TaCo2Ga on 3C-SiC(001) was studied in ML-r2SCAN with HSE06 band edges (remark: this method failed a lab check), where its φBn equals 0.5 eV. Within ML-r2SCAN, paired Be-on-Ca and Ca-on-Be antisites in monoclinic Be17Ca3As4P12 in P2/m, No. 10 (charge: 0) is found to have a close anti-site pair energy of 2.8 eV.